At the ML-r2SCAN+U level, Ba4NiCo3O12 (space group R-3m) shows a plasma frequency of 0.91 eV.
According to ML-r2SCAN meta-GGA, Fe6IrP2 (space group #71) has a plasma frequency of 2.86 eV.
According to ML-r2SCAN meta-GGA, MnRuPtAl (space group #216) has a plasma frequency of 3.56 eV.
At the ML-r2SCAN meta-GGA level, BaSr7Zn4Ag12 (space group #8) shows a plasma frequency of 3.27 eV.